Approximate values from a learned model for known or invented materials.

Compound; Symmetry; Functional; Elastic tensor component C11 [GPa]
SnGaNi14; P4/mmm, tetragonal; ML-r2SCAN; 302
GaCoZn; I4mm, tetragonal; ML-r2SCAN; 184